Surrogate-model predictions

| Crystal | Case | Functional | Remark | (2-/3-) charge transition level above the VBM [eV] |
|---|---|---|---|---|
| monoclinic hafnia | In substitutional on Hf adjacent to a Mn substitutional on Hf | ML-estimated HSE06 | shallow levels aren't counted | 3.11 |